glassy Si0.57B0.26Al0.17O0.87N0.61 by ML-r2SCAN meta-GGA (remark: a learned potential made the glass) => static dielectric constant ε0 5.86
glassy Se48Fe45S7 by ML-r2SCAN meta-GGA (remark: a learned potential made the glass) => static dielectric constant ε0 13.9
amorphous Hf62Zr27Al11 oxynitride with 79% N by ML-r2SCAN meta-GGA (remark: a learned potential made the glass) => static dielectric constant ε0 26.1
glassy La0.5Si0.46Al0.04O1.01N0.48 by ML-r2SCAN meta-GGA (remark: a learned potential made the glass) => static dielectric constant ε0 17.4
glassy WO3-CaO (33 mol% CaO, balance WO3) by ML-r2SCAN meta-GGA (remark: a learned potential made the glass) => static dielectric constant ε0 10.2
glassy Al2O3-In2O3-GeO2 (33.3 mol% GeO2 and 25 mol% In2O3, balance Al2O3) by ML-r2SCAN meta-GGA (remark: a learned potential made the glass) => static dielectric constant ε0 10.7
amorphous Zr39H36Cu12B13 at 1.971 g/cm³ by ML-r2SCAN meta-GGA (remark: a learned potential made the glass) => static dielectric constant ε0 16.3
glassy Nb2O5-TiO2-La2O3 (28.4 mol% Nb2O5 and 20.9 mol% La2O3, balance TiO2) by ML-r2SCAN meta-GGA (remark: a learned potential made the glass) => static dielectric constant ε0 25.6
glassy Nb2O5-SiO2-Al2O3 (34.1 mol% Nb2O5 and 10.9 mol% Al2O3, balance SiO2) by ML-r2SCAN meta-GGA (remark: a learned potential made the glass) => static dielectric constant ε0 9.5
amorphous Ta35Ti34Nb31 oxide by ML-r2SCAN meta-GGA (remark: a learned potential made the glass) => static dielectric constant ε0 23.6
glassy Y0.53La0.26Zr0.21O1.35N0.17 by ML-r2SCAN meta-GGA (remark: a learned potential made the glass) => static dielectric constant ε0 22.3
glassy Sb58Se28As14 by ML-r2SCAN meta-GGA (remark: a learned potential made the glass) => static dielectric constant ε0 38.6
glassy Co0.7N0.3 (density 2.700 g/cm³) by ML-r2SCAN meta-GGA (remark: a learned potential made the glass) => static dielectric constant ε0 15.9
glassy Al0.37Y0.33Si0.3O1.3N0.23 by ML-r2SCAN meta-GGA (remark: a learned potential made the glass) => static dielectric constant ε0 11.0
glassy La2O3-ZrO2-SiO2 (31.4 mol% ZrO2 and 25.7 mol% SiO2, balance La2O3) by ML-r2SCAN meta-GGA (remark: a learned potential made the glass) => static dielectric constant ε0 21.4
glassy GeO2/Al2O3-doped SiO2 (15.1 mol% GeO2 and 7.5 mol% Al2O3) by ML-r2SCAN meta-GGA (remark: a learned potential made the glass) => static dielectric constant ε0 4.33
glassy Se73Ge20As7 by ML-r2SCAN meta-GGA (remark: a learned potential made the glass) => static dielectric constant ε0 8.1
glassy In2O3-ZnO-SnO2-SiO2 (23.9 mol% ZnO, 16.4 mol% SnO2 and 10.4 mol% SiO2, balance In2O3) by ML-r2SCAN meta-GGA (remark: a learned potential made the glass) => static dielectric constant ε0 14.9
amorphous Nb52Hf48 oxide by ML-r2SCAN meta-GGA (remark: a learned potential made the glass) => static dielectric constant ε0 20.3
glassy La0.3B0.27Si0.23Al0.2O0.71N0.6 by ML-r2SCAN meta-GGA (remark: a learned potential made the glass) => static dielectric constant ε0 13.5
amorphous Zn63Ba20Na17 oxide by ML-r2SCAN meta-GGA (remark: a learned potential made the glass) => static dielectric constant ε0 12.6
amorphous Ge38Te31Ti27Nb4 oxide by ML-r2SCAN meta-GGA (remark: a learned potential made the glass) => static dielectric constant ε0 14.8
glassy Se63Ge19Te18 by ML-r2SCAN meta-GGA (remark: a learned potential made the glass) => static dielectric constant ε0 11.1
glassy TiO2/Y2O3-doped WO3 (11.6 mol% TiO2 and 5.8 mol% Y2O3) by ML-r2SCAN meta-GGA (remark: a learned potential made the glass) => static dielectric constant ε0 11.5
glassy La2O3-doped SnO2 (9.3 mol% La2O3) by ML-r2SCAN meta-GGA (remark: a learned potential made the glass) => static dielectric constant ε0 15.9
glassy Hf0.62Zr0.38O1.17N0.55 by ML-r2SCAN meta-GGA (remark: a learned potential made the glass) => static dielectric constant ε0 25.1
amorphous In59Hf41 oxide by ML-r2SCAN meta-GGA (remark: a learned potential made the glass) => static dielectric constant ε0 17.6
glassy P2O5-SiO2-ZrO2 (23.5 mol% SiO2 and 8.4 mol% ZrO2, balance P2O5) by ML-r2SCAN meta-GGA (remark: a learned potential made the glass) => static dielectric constant ε0 5.29
glassy SiO2-B2O3-Li2O (29.6 mol% B2O3 and 2 mol% Li2O, balance SiO2) by ML-r2SCAN meta-GGA (remark: a learned potential made the glass) => static dielectric constant ε0 3.75
glassy Te44S28Ge17P11 by ML-r2SCAN meta-GGA (remark: a learned potential made the glass) => static dielectric constant ε0 16.2
glassy La2O3-Y2O3-Al2O3-TiO2 (21.4 mol% Y2O3, 21.4 mol% TiO2 and 16.1 mol% Al2O3, balance La2O3) by ML-r2SCAN meta-GGA (remark: a learned potential made the glass) => static dielectric constant ε0 20.8
glassy Se65S14Ge13As8 by ML-r2SCAN meta-GGA (remark: a learned potential made the glass) => static dielectric constant ε0 7.8